Estimated by a model fitted to DFT

Q: What does surrogate r2SCAN+rVV10 give for a cubic LaPb3 (100)/trigonal Sc2C (10-10) stack?
A: The work per unit area to separate the interface into two free surfaces is 1.74 J/m2.

Q: What does surrogate r2SCAN+rVV10 give for Pm-3m TiRe(100) on I-42m Cu2ZnSiTe4(001) (remark: this method failed a lab check: work of separation)?
A: The work per unit area to separate the interface into two free surfaces is 2.34 J/m2.

Task: estimate the surrogate r2SCAN+rVV10 result for a tetragonal Si3Ge (112) [diamond structure (110)]/orthorhombic BaSiN2 (010) stack.
Answer: work per unit area to separate the interface into two free surfaces 0.63 J/m2

Task: estimate the surrogate r2SCAN+rVV10 result for Fm-3m TaC(100) on Fm-3m LuN(100) (remark: this method failed a lab check: work of separation).
Answer: work per unit area to separate the interface into two free surfaces 1.09 J/m2

Q: What does surrogate r2SCAN+rVV10 give for an orthorhombic YSi (111)/cubic CuI (110) stack (remark: this method failed a lab check: work of separation)?
A: The work per unit area to separate the interface into two free surfaces is 1.05 J/m2.

Task: estimate the surrogate r2SCAN+rVV10 result for a hexagonal ScB2 (0001)/cubic ScPd3 (111) stack.
Answer: work per unit area to separate the interface into two free surfaces 4.53 J/m2

Q: What does surrogate r2SCAN+rVV10 give for a hexagonal TaSi2 (10-10)/cubic Al (111) stack?
A: The work per unit area to separate the interface into two free surfaces is 2.85 J/m2.

Q: What does surrogate r2SCAN+rVV10 give for P6/mmm LaZn5(11-21) on Pm-3m HoHg(111)?
A: The work per unit area to separate the interface into two free surfaces is 2.35 J/m2.

Q: What does surrogate r2SCAN+rVV10 give for a cubic BaF2 (110)/rhombohedral SnSb2Te4 (0001) stack?
A: The work per unit area to separate the interface into two free surfaces is 0.2 J/m2.

Q: What does surrogate r2SCAN+rVV10 give for a tetragonal In (101)/orthorhombic Pd3Te2 (021) stack?
A: The work per unit area to separate the interface into two free surfaces is 1.84 J/m2.

Task: estimate the surrogate r2SCAN+rVV10 result for Fm-3m ThN(100) on Pbam Ru5Si3(100).
Answer: work per unit area to separate the interface into two free surfaces 3.54 J/m2

Q: What does surrogate r2SCAN+rVV10 give for an orthorhombic Ir2Si (010)/cubic LuMg (100) stack?
A: The work per unit area to separate the interface into two free surfaces is 4.39 J/m2.

Q: What does surrogate r2SCAN+rVV10 give for a trigonal Nd2O2S (0001)/orthorhombic Rb2P3 (111) stack?
A: The work per unit area to separate the interface into two free surfaces is 0.42 J/m2.

Q: What does surrogate r2SCAN+rVV10 give for a cubic Pd (111)/orthorhombic CaCl2 (110) stack (remark: this method failed a lab check: work of separation)?
A: The work per unit area to separate the interface into two free surfaces is 0.63 J/m2.

Task: estimate the surrogate r2SCAN+rVV10 result for an orthorhombic Cr3C2 (001)/orthorhombic CaAg (001) stack.
Answer: work per unit area to separate the interface into two free surfaces 2.27 J/m2

Q: What does surrogate r2SCAN+rVV10 give for an orthorhombic CuTe (001)/cubic NdCd (100) stack?
A: The work per unit area to separate the interface into two free surfaces is 1.86 J/m2.

Task: estimate the surrogate r2SCAN+rVV10 result for a cubic TbHg (111)/InSe (0001) (P63/mmc) stack (remark: this method failed a lab check: work of separation).
Answer: work per unit area to separate the interface into two free surfaces 1.92 J/m2

Q: What does surrogate r2SCAN+rVV10 give for P6/mmm TiB2(0001) on Fd-3m PrMg2(111)?
A: The work per unit area to separate the interface into two free surfaces is 4.07 J/m2.

Q: What does surrogate r2SCAN+rVV10 give for a cubic ScAl3 (111)/orthorhombic Ni3B (010) stack?
A: The work per unit area to separate the interface into two free surfaces is 4.61 J/m2.

Q: What does surrogate r2SCAN+rVV10 give for a hexagonal MnTe (10-10)/trigonal SrMg2As2 (10-11) stack?
A: The work per unit area to separate the interface into two free surfaces is 0.42 J/m2.

Task: estimate the surrogate r2SCAN+rVV10 result for a cubic Ag (100)/rhombohedral CuAlO2 (01-12) stack (remark: this method failed a lab check: work of separation).
Answer: work per unit area to separate the interface into two free surfaces 0.95 J/m2

Task: estimate the surrogate r2SCAN+rVV10 result for a cubic YPtSb (110)/tetragonal InGaP2 (112) [zincblende (110)] stack.
Answer: work per unit area to separate the interface into two free surfaces 1.26 J/m2

Q: What does surrogate r2SCAN+rVV10 give for Ccce AuSn4(001) on F-43m NiMnSb(110)?
A: The work per unit area to separate the interface into two free surfaces is 1.5 J/m2.

Task: estimate the surrogate r2SCAN+rVV10 result for an orthorhombic YGe3 (010)/orthorhombic ScGe (010) stack.
Answer: work per unit area to separate the interface into two free surfaces 2.72 J/m2